Rough figures, taken from calculations and perturbed at random.

The approximate r2SCAN+rVV10 with HSE06 band edges data give the band offset CBM(PtS) − CBM(CaAgAs) for P42/mmc PtS(100) on P-62m CaAgAs(0001) as 0.2 eV.
System: copper niobium sulfide (100) (P-43m) with a strontium bismuth tantalate (100) (Cmc2₁) overlayer; functional: approximate r2SCAN+rVV10 with HSE06 band edges; band offset CBM(SrBi₂Ta₂O₉) − CBM(Cu₃NbS₄): -0.87 eV.
The approximate r2SCAN+rVV10 with HSE06 band edges prediction for the band offset CBM(InBr) − CBM(SrTiN₂) of SrTiN₂(001) (P4/nmm) with an indium(I) bromide (010) (Cmcm) overlayer is -0.71 eV.
For the band offset CBM(YCuO₂) − CBM(SnF₃) of SnF₃(100) (Fm-3m) with an YCuO₂(11-22) (P6₃/mmc) overlayer, approximate r2SCAN+rVV10 with HSE06 band edges yields 1.86 eV.
